Neural-network predictions for possibly hypothetical materials (not first-principles results)

Formula, Symmetry, Case, Functional, Remark, Result
P213 CoSi(110) on Pm-3m FeCo(110), -, -, ML-r2SCAN+rVV10, this method failed a lab check, ideal work of separation 4.12 J m-2
NiSi3, P6_3/mcm, -, ML-DFT (r2SCAN), -, predicted E_gap 0.00 eV
La8Cu3SbAsPb5, Amm2, "migration of the La interstitial, path: the easiest", ML-r2SCAN on a learned potential's paths, -, migration barrier 0.81 eV
TcKAs, P4/nmm, -, ML-DFT (r2SCAN), -, direction-averaged coefficient of linear thermal expansion (CLTE) at 300 K 18.6 ×10⁻⁶ K⁻¹
"amorphous nickel-aluminum-niobium-tantalum (63 at.% Ni, 21 at.% Al, 10 at.% Nb and 6 at.% Ta)", -, -, ML-DFT (r2SCAN), a learned potential made the glass; the modulus is about 15% above a fully relaxed glass's, elastic modulus (E) 136 GPa
"TiAlN2(001) (P4/mmm) [rock salt (100)] grown on NbGe2(0001) (P6_222), lattice match 3", -, -, ML-r2SCAN+rVV10, this method failed a lab check, ideal work of separation 2.70 J m-2
La3AlBiAs2Rh4, P3m1, -, ML-DFT (r2SCAN), -, shear modulus G 30.5 GPa
Y3P2Te, Immm, -, ML-DFT (r2SCAN), -, ρ(300 K) 19.9 μΩ-cm
Na4TeO5, P-1, (110) surface, ML-RPBE, -, H adsorption energy (RPBE) -0.26 eV
HfN(100)/MoSi2N4 monolayer, -, -, ML-r2SCAN+rVV10, -, unrelaxed work of separation W_sep 0.83 J m-2
FeMnTe2, P-4m2, -, ML-r2SCAN+rVV10, -, mean κ_lat at 300 K with no phonon–isotope scattering (r2SCAN phonon BTE) 5.0 W/(m·K)
NaCsMnBr6, P312, -, ML-r2SCAN+U+rVV10, -, electron band mass 5.7 m₀